Surrogate-model predictions

Formula; System; Functional; Result
4H-SiC; substitutional Ba on the Si sublattice next to a P atom occupying a C site; estimated HSE06; pair binding energy for a Fermi level at mid-gap 0.76 eV
rutile SnO2; Cr_int, q = +2; ML-HSE06; diffusion barrier 0.94 eV